Machine-learning estimates for real and hypothetical materials:

Within ML-r2SCAN and r2SCAN+rVV10, ScLiK$_2$I$_6$ [P-3m1, trigonal] is found to have a static ε$_r$ of 8.